* LaY3Se4 (P63/mmc): ML-r2SCAN+rVV10 formation enthalpy -2.1 eV/atom
* Be$_{2}$Ge$_{2}$As$_{3}$P (C2), Cr substitutional on P (Cr$_\text{P}$): an ML model of the study of a defect (r2SCAN, against HSE06's band edges) (remark: further charges may be stable) defect formation energy for a midgap Fermi level, minimized over the allowed atomic chemical potentials 1.9 eV
* ScGeBO5 (P-1), (010) surface, from the bulk band edges: ML-DFT-r2SCAN VBM depth below vacuum 7.9 eV
* Cs$_{5}$H$_{3}$Br$_{2}$ (C2/m): ML-r2SCAN+rVV10 effective mass (holes) 6 m_e
* Na$_{2}$U$_{2}$IClO$_{6}$ (P1): ML-evGW0 predicted band-gap energy 3.1 eV
* CaMn(SeO$_{4}$)$_{2}$ (C2/m): ML-DFT-HSE06 predicted band-gap energy 3.8 eV
* Mg$_{2}$Cd$_{3}$Hg$_{4}$Te$_{7}$S$_{2}$ (C2): ML-HSE06 with spin-orbit coupling where it matters, averaged at 300 K, over all directions average hole effective mass (HSE06) 0.6 m_e
* Hg$_{0.25}$Cd$_{0.6875}$Mg$_{0.0625}$Te/In$_{0.75}$Ga$_{0.25}$Sb interface, pseudomorphic on InAs(110): ML-HSE06 + SOC (remark: this method failed a lab check) hole barrier from Hg$_{0.25}$Cd$_{0.6875}$Mg$_{0.0625}$Te into In$_{0.75}$Ga$_{0.25}$Sb -0.6 eV
* monolayer MoS2 on NiAl(110): ML-r2SCAN+rVV10 with HSE06 band edges (remark: this method failed a lab check) n-type SBH 0.6 eV
* monoclinic TaSb$_{2}$(10$\bar{1}$)/trirutile ZnSb$_{2}$O$_{6}$(100) stack: ML-r2SCAN+rVV10 with HSE06 band edges (remark: this method failed a lab check) n-type SBH -0.3 eV
* MgZnS$_{2}$ (P4$_{1}$2$_{1}$2): ML-HSEsol static relative permittivity 7
* Sr$_{4}$In$_{4}$Bi$_{2}$S$_{7}$ (P31m), at 300 K: ML-r2SCAN+rVV10 isotopically pure κ$_{ph}$ 2.1 W m-1 K-1
* In$_{2}$GeS$_{4}$ (Pnma), Mg substitutional on In (Mg$_\text{In}$): ML-DD-RSH-CAM (remark: further charges may be stable) transition level ε(0/−1) measured from the VBM 0.2 eV
* Mg$_{2}$CrPd$_{5}$Be$_{2}$ (P4/mbm), neutral Mg monovacancy (V$_\text{Mg}$), Mg-rich: ML-DFT-r2SCAN energy of formation 2.4 eV
* In0.75Ga0.25P/Al0.125Ga0.875As0.8125P0.1875 on GaAs(001): ML-HSE06 + SOC (remark: this method failed a lab check) electron barrier from In$_{0.75}$Ga$_{0.25}$P into Al$_{0.125}$Ga$_{0.875}$As$_{0.8125}$P$_{0.1875}$ 0.2 eV
* Tl$_{2}$TiBr$_{6}$ (C2/m): ML-r2SCAN+rVV10 predicted band-gap energy 1.6 eV
* ZnAlSbTe(010) (Pmm2): ML-r2SCAN+rVV10 VBM depth below vacuum 4.9 eV
* trigonal MgI$_{2}$(0001)/orthorhombic AlInN$_{2}$(100) [wurtzite (11-20)] heterojunction: ML-r2SCAN+rVV10 with HSE06 band edges hole barrier from MgI$_{2}$ into AlInN$_{2}$ -1.3 eV
* TaON (C2/m), W on Ta's site: ML-DFT-HSE06 (remark: further charges may be stable) transition level ε(0/−1) measured from the VBM 3.2 eV
* AuSc$_{2}$GaO$_{5}$ (P2$_{1}$), neutral O monovacancy (V$_\text{O}$), O-rich: ML-DFT-r2SCAN energy of formation 3.8 eV
* Sr3AlP3 (Pnma): ML-r2SCAN+rVV10 electron effective mass m* 0.4 m_e
* amorphous La$_{22.9}$Si$_{14}$Mg$_{1.9}$O$_{55.1}$N$_{6.1}$: an ML model of a learned potential density 5.1 g cm⁻³
* GaSb/In$_{0.5625}$Al$_{0.4375}$As interface, pseudomorphic on InP(001): ML-HSE06 + SOC (remark: this method failed a lab check) electron barrier from GaSb into In$_{0.5625}$Al$_{0.4375}$As -0.5 eV
* Ca$_{5}$Rh$_{2}$Sb (I4/mcm): ML-DFT-r2SCAN formation enthalpy -0.7 eV/atom